Estimated by a model fitted to DFT

Formula	Functional	Remark	Result
hexagonal YGa<sub>2</sub> (0001) on top of monoclinic arsenic telluride (001)	estimated r2SCAN+rVV10	this method failed a lab check: work of separation	separation work 2.56 J/m2
L12 ThRh<sub>3</sub> (100) on top of tetragonal digallium pentatelluride (121)	estimated r2SCAN+rVV10	this method failed a lab check: work of separation	separation work 3.09 J/m2
CsCl-type thorium monotelluride (110) on top of L21 Co<sub>2</sub>FeGa (100)	estimated r2SCAN+rVV10	-	separation work 2.97 J/m2
tetragonal dinickel boride (101) on top of fcc lead (100)	estimated r2SCAN+rVV10	-	separation work 2.3 J/m2
Ce(111) on Mo2N(001) (anti-anatase structure)	estimated r2SCAN+rVV10	this method has passed no lab check, and failed one on pairs that react	ideal work of separation (W<sub>sep</sub>) 3.22 J/m2
tetragonal pentaniobium trisilicide (110) on top of NaCl-type holmium monosulfide (100)	estimated r2SCAN+rVV10	-	separation work 2.17 J/m2
cubic CoGa (110) on top of tetragonal ditantalum boride (001)	estimated r2SCAN+rVV10	-	separation work 4.11 J/m2
tetragonal trinickel phosphide (110) on top of orthorhombic V<sub>3</sub>B<sub>4</sub> (001)	estimated r2SCAN+rVV10	-	separation work 4.96 J/m2